Machine-learning estimates, not calculations

1. Mo-ended MoB2(0001)/CuPd(110) interface: surrogate r2SCAN+rVV10 (remark: this method has passed no lab check, and failed one on pairs that react) work of separation 4.3 J/m²
2. OsO2(101)/Y(0001) interface: surrogate r2SCAN+rVV10 (remark: this method has passed no lab check, and failed one on pairs that react) work of separation 4.7 J/m²
3. Ni5Ge3(100)/Ag(100) interface: surrogate r2SCAN+rVV10 work of separation 2.3 J/m²
4. Bi(0001)/Ti3SiC2(0001) interface: surrogate r2SCAN+rVV10 work of separation 2.1 J/m²
5. Rh(111)/YPt2(111) interface: surrogate r2SCAN+rVV10 work of separation 4.3 J/m²
6. I-4 Cu2ZnGeTe4(001) on I-42d MgGeP2(001): surrogate r2SCAN+rVV10 work of separation 1.1 J/m²
7. C2/m TaAs2(20-1) on R-3 Y6WO12(11-20): surrogate r2SCAN+rVV10 (remark: this method failed a lab check: work of separation) work of separation 0.8 J/m²
8. InGaP2(100) [zincblende (110)]/orthorhombic CaSnO3(001) interface: surrogate r2SCAN+rVV10 work of separation 1.4 J/m²
9. Zr(10-11)/BeTe(110) interface: surrogate r2SCAN+rVV10 (remark: this method failed a lab check: work of separation) work of separation 1.8 J/m²
10. InBi(102)/CuGaS2(101) interface: surrogate r2SCAN+rVV10 (remark: this method failed a lab check: work of separation) work of separation 0.5 J/m²
11. Mo(100)/YNiBi(110) interface: surrogate r2SCAN+rVV10 (remark: this method failed a lab check: work of separation) work of separation 2.8 J/m²
12. AlP(110)/LiI(100) interface: surrogate r2SCAN+rVV10 work of separation 0.3 J/m²
13. InTe(100)/CuAl(001) interface: surrogate r2SCAN+rVV10 work of separation 1.3 J/m²
14. Fm-3m Co(111) on R-3m Sb(0001): surrogate r2SCAN+rVV10 work of separation 1.7 J/m²
15. YbPd(110)/hexagonal CdS(11-20) interface: surrogate r2SCAN+rVV10 (remark: this method failed a lab check: work of separation) work of separation 1.5 J/m²
16. Li2Te(111)/MgI2(0001) interface: surrogate r2SCAN+rVV10 work of separation 0.2 J/m²
17. I4/mcm Mo5Si3(101) on P6/mmm BaAg5(11-21): surrogate r2SCAN+rVV10 work of separation 2.5 J/m²
18. Cu2CdSnS4(103)/La4Ti3O12(0001) interface: surrogate r2SCAN+rVV10 work of separation 0.7 J/m²
19. BaBr2(100)/CdTe(110) interface: surrogate r2SCAN+rVV10 work of separation 0.4 J/m²
20. Sb2Te(0001)/NbIr(100) interface: surrogate r2SCAN+rVV10 work of separation 2.4 J/m²
21. Na2PtO2(001)/MgAl2O4(110) interface: surrogate r2SCAN+rVV10 work of separation 1.3 J/m²
22. SnO2(100)/KMgF3(110) interface: surrogate r2SCAN+rVV10 work of separation 1.5 J/m²
23. Be(10-11)/NiMnSb(110) interface: surrogate r2SCAN+rVV10 work of separation 2.6 J/m²
24. Zn(0001)/SrMg(111) interface: surrogate r2SCAN+rVV10 work of separation 1.5 J/m²